{"formula": "Sr2BaSb2", "sg": "P-3m1", "case": "(0001)-oriented surface, from the bulk band edges", "xc": "ML-r2SCAN+rVV10", "ionization energy [eV]": 3.0}
{"formula": "CdSrAsF", "sg": "P4/nmm", "xc": "ML-r²SCAN", "electronic part of the relative permittivity at the r²SCAN level": 7.1}
{"formula": "MgGe2Se5", "sg": "P-1", "case": "at T = 300 K", "xc": "ML-r²SCAN", "lattice contribution to thermal conductivity in the isotopically pure limit [W/m-K]": 1.8}
{"formula": "Ni3In2Ga", "sg": "P-6m2", "xc": "ML-GGA-PBEsol", "predicted energy gap [eV]": 0.0}
{"formula": "lanthanum vanadate", "sg": "P21/m", "xc": "ML-r²SCAN", "ΔHf [eV per atom]": -3.2}
{"formula": "CdHg2Te2Se", "sg": "Cmc21", "case": "S_i", "xc": "an ML model of the study of a defect (r2SCAN+rVV10, against HSE06's band edges)", "remark": "further charges may be stable", "ΔHf of the defect at EF = E_VBM + Eg/2 in its most favorable growth limit [eV]": 1.3}
{"formula": "RbCO2F", "sg": "P21/c", "case": "vanadium substitutional on oxygen", "xc": "ML-HSE", "remark": "further charges may be stable", "(0/1−) charge transition level above the VBM [eV]": 5.2}
{"formula": "Pt3Sn(111) deposited on rock salt-structured NaCl(110)", "xc": "ML-r2SCAN+rVV10 with HSE06 band edges", "φBn [eV]": 3.4}